Estimates for ideal, clean interfaces

Ni(001) on Ta2O5(111) (B-type pentoxide structure) / ML-estimated r²SCAN+rVV10 (remark: this method failed a lab check: a work of adhesion's change between two substrates) / W_sep 1.66 J m-2
Pm-3m RuAl(100) on F-43m ScAuSn(110) / ML-estimated r²SCAN+rVV10 (remark: this method failed a lab check: work of separation) / W_sep 4.15 J m-2